Approximate values: calculated results with some random noise added.

What does approximate r²SCAN (Ansatz, unrelaxed) give for the change in n-type Schottky barrier height of As for Ge in plane 2 (site 2, with 4 Ge as neighbours) at a contact of amorphous Ti0.50Ge0.50 on Ge, sample 1? -0.40 eV.
[approximate r²SCAN (VASP, unrelaxed)] The change in n-type Schottky barrier height for gallium replacing silicon at site 1 (surrounded by 1 Ge and 3 Si) in atomic layer 4 of sample 2 of an amorphous Ti₀.₃₃(Si,Ge)0.67 contact on Si₀.₅Ge₀.₅ is about 0.6 eV.
The short answer is that the approximate r²SCAN (VASP, relaxed) change in n-type Schottky barrier height for the Ga_Si defect coordinated to 2 Ti and 2 Si at site 2 in plane 1 of Si/a-Ti₀.₅₀Si₀.₅₀ junction sample 10 is 0.08 eV.
With approximate r²SCAN (VASP, unrelaxed, k points: 2), the change in n-type Schottky barrier height for substitutional B on Si site 8 (7 Ti and 1 Si neighbors) in the film of the amorphous Ti₀.₅₀Si₀.₅₀/Si contact (sample 1) is 0.0 eV.
We report the approximate HSE06 + spin-orbit coupling change in n-type Schottky barrier height for the S_Si defect coordinated to 1 Ti and 4 Si at site 1 in plane 2 of Si/a-Ti₀.₅₀Si₀.₅₀ junction sample 11 as -0.09 eV.
Property: change in n-type Schottky barrier height; system: the selenium dopant replacing silicon at site 1 of atomic plane 1 (coordinated by 4 Si) at the interface between silicon and amorphous Ni₀.₅₀Si₀.₅₀, sample 3; approximate HSE06 + spin-orbit coupling value: about -0.66 eV.
In approximate HSE06 + spin-orbit coupling, the change in n-type Schottky barrier height associated with selenium incorporated interstitially in an amorphous Ti₀.₅₀Si₀.₅₀ film contacting Si (site 3 of sample 22, with 1 titanium and 6 silicon neighbors) is about -0.2 eV.
The approximate r²SCAN (VASP, relaxed) value of the change in n-type Schottky barrier height for the In_Si defect coordinated to 1 Ti and 4 Si at site 4 in plane 3 of Si/a-Ti₀.₅₀Si₀.₅₀ junction sample 2 is about 0.30 eV.
Based on approximate HSE06 (VASP, unrelaxed), the change in n-type Schottky barrier height for P substituting for Si in the amorphous Ti₀.₅₀(Si,Ge)0.50 contact film on Si₀.₅Ge₀.₅ (site 19 with 7 Ti, 1 Ge and 1 Si neighbors, wide sample 3) is estimated at about -0.06 eV.
